ML-r2SCAN meta-GGA gives Th<sub>2</sub>Ge<sub>3</sub>Sb (space group Cmmm) a bare plasma frequency ω<sub>pl</sub> of 4.0 eV.
ML-r2SCAN meta-GGA gives Zr<sub>3</sub>CN<sub>2</sub> (space group C2/c) a bulk modulus B of 251 GPa.
ML-r2SCAN meta-GGA predicts that amorphous Sc<sub>20.5</sub>Y<sub>13.2</sub>Al<sub>9</sub>O<sub>44.2</sub>N<sub>13.2</sub> (remark: a learned potential made the glass) has a predicted gap with tail states of 3.1 eV.
ML-r2SCAN+rVV10 gives the (110) surface of Mg3CrSe4 (space group Pm-3m) an E<sub>surf</sub> of 0.7 J/m2.
ML-r2SCAN meta-GGA predicts that LiAuO<sub>2</sub> (space group P4/nmm) has a r2SCAN electronic dielectric constant of 5.4.
ML-r2SCAN+rVV10 predicts that Mo(110) on C-ended W2C(110) (ζ-Fe2N structure) (remark: this method failed a lab check) has a work of separation W<sub>sep</sub> of 4.4 J/m2.
ML-r2SCAN meta-GGA predicts that a Pt<sub>3</sub>Cr/a-ZrO<sub>2</sub> gate stack, with 4.5 interfacial O atoms per nm² (remark: a learned potential made the glass; this method failed a lab check) has a metal gate effective work function of 5.4 eV.
ML-r2SCAN meta-GGA predicts that HfSn on a GaSb(001) substrate has an areal energy density of the interface of 0.5 J/m2.
ML-RPBE gives a (010) slab of Ca<sub>2</sub>RhGe (space group P2<sub>1</sub>/m) a RPBE adsorption energy of CO of -1.7 eV.
ML-r2SCAN meta-GGA gives ScRh<sub>3</sub> on a Si(001) substrate an areal energy density of the interface of -1.5 J/m2.
ML-HSE06 hybrid DFT predicts that a (001) slab of calcium diazenide (CaN<sub>2</sub>) (space group I4/mmm) (from the bulk band edges) has an E<sub>vac</sub> − E<sub>VBM</sub> of 3.9 eV.
ML-r2SCAN+rVV10 gives Sr5Ge2As2 (space group Cmce) a predicted band-gap energy of 0.1 eV.